A (0 1 0)-oriented surface of Nd₈ScWSe₆N₇ [Pna2₁] was studied in ML-DFT (r2SCAN), where its surface energy equals 0.88 J/m².
Within ML-DFT (r2SCAN), the (112) surface of LaSc2Ir2 [I4/mmm] is found to have a surface energy of 1.26 J/m².
Within ML-DFT (r2SCAN), the (010) surface of TlAu2InS4 [I222] is found to have a surface energy of 0.13 J/m².
The (012) surface of PbAs [Pmma] was studied in ML-DFT (r2SCAN), where its surface energy equals 0.30 J/m².